orthorhombic Mo2Cu3KS8 in Pnma, at 300 K / ML-r2SCAN+rVV10 / kL (no isotope scattering): 0.8 W/mK